Estimated by a model fitted to DFT

According to ML-r2SCAN+rVV10, Fm-3m Pd(111) on P-3m1 CaMg2As2(10-11) (remark: this method failed a lab check: work of separation) has a work of separation W_sep of 1.95 J/m2. At the ML-r2SCAN+rVV10 level, P4/mbm Nb3Si2(100) on Fm-3m Rh(100) shows a work of separation W_sep of 5.41 J/m2. At the ML-r2SCAN+rVV10 level, Fd-3m ZrMo2(110) on P4/mmm TaRu(101) shows a work of separation W_sep of 4.85 J/m2. According to ML-r2SCAN+rVV10, the kagome CoSn(20-21)/δ-NbN(100) interface has a work of separation W_sep of 1.98 J/m2.